Estimated by a model fitted to DFT

[surrogate r2SCAN] silicon, diffusing Al interstitials carrying total charge -1: migration barrier = 0.97 eV
[surrogate r2SCAN] Al2O3 (space group R-3c), Nb_Al + V_Al complex [-1], corundum: migration enthalpy = 2.74 eV
[ML-predicted r2SCAN] Rh (space group Fm-3m), He migration by the interstitial mechanism, fcc: kinetic barrier to long-range diffusion = 0.3 eV
[estimated HSE06] ZrO2, Be in interstitial configuration in charge state +2, tetragonal: long-range migration barrier = 1.17 eV
[ML-r2SCAN] Si3N4, vacancy-mediated Te_N (V_N partner) in the +2 charge state, β-phase: kinetic barrier to long-range diffusion = 5.01 eV
[ML-r2SCAN] 3C-SiC, Bi interstitial [+1]: hopping barrier for long-range diffusion = 2.39 eV
[estimated r2SCAN] SiGe (space group F-43m), cobalt migration by the interstitial mechanism, ordered zinc-blende, charge +1: activation energy for migration = 0.59 eV
[ML-estimated HSE06] SrTiO3 (space group I4/mcm), As migration by the interstitial mechanism, tetragonal, charge -1: long-range migration barrier = 1.06 eV
[estimated HSE06] ZrSiO4, interstitially diffusing C, q = +4, zircon-type: migration enthalpy = 1.84 eV
[ML-predicted HSE06] CdTe (space group F-43m), Si hopping via vacancies, zinc-blende, on Cd's site, paired with a vacancy of Cd, charge 0: energy barrier for diffusion (excluding formation) = 2.08 eV
[estimated HSE06] BeO (space group P63mc), Ta migration by the interstitial mechanism, wurtzite, charge +2: activation energy for migration = 2.09 eV
[ML-r2SCAN] ZnO (space group P63mc), Ti migration by the interstitial mechanism, wurtzite, charge +2: migration barrier = 1.1 eV